Approximate values from a learned model for real and hypothetical materials.

We ran ML-r²SCAN on BiSb₃As₄Se₈S₄ (Amm2, orthorhombic) and found that its hole mass is 1.01 m_e.
When TiTa(AsO4)3 (R3c) is calculated with ML-r²SCAN, the hole mass is 6.1 m_e.
When InGaHf2Se6 (P3m1) is calculated with ML-r2SCAN+rVV10, the hole mass is 0.60 m_e.
When Ba₃AsN (P2₁/c, monoclinic) is calculated with ML-r2SCAN+rVV10, the hole mass is 0.98 m_e.
We ran ML-r2SCAN+rVV10 on CsNaPH (P3m1, trigonal) and found that its hole mass is 1.95 m_e.
We ran ML-r2SCAN+rVV10 on KBiGeS₄ (P2₁/c, monoclinic) and found that its hole mass is 1.84 m_e.
We ran ML-r2SCAN+rVV10 on PaAsSe₄ (C2/m, monoclinic) and found that its hole mass is 0.69 m_e.
We ran ML-r2SCAN+rVV10 on N₁₅H₁₆O₃S (Pc, monoclinic) and found that its hole mass is 17.2 m_e.
We ran ML-r2SCAN+rVV10 on Hf7ThAg16Br48 (P-1) and found that its hole mass is 4.9 m_e.
When Li₁₁Mn₈Cu₃B₄O₂₈ (C2, monoclinic) is calculated with ML-r2SCAN+U, the hole mass is 10.0 m_e.
We ran ML-r²SCAN on Li7Y7NiO23 (C2/c) and found that its hole mass is 5.1 m_e.
We ran ML-r²SCAN on TlTmO₃ (P2₁/m, monoclinic) and found that its hole mass is 2.30 m_e.